# Output of a DFT surrogate (not simulated directly)

We ran ML-r²SCAN+rVV10 with HSE06 band edges on monolayer BiOI on VSe2 (remark: this method failed a lab check) and found that its φBn is 0.38 eV. When ML MoSi2N4 on a MoSi2(110) electrode is calculated with ML-r²SCAN+rVV10 with HSE06 band edges (remark: this method failed a lab check), the φBn is 0.24 eV.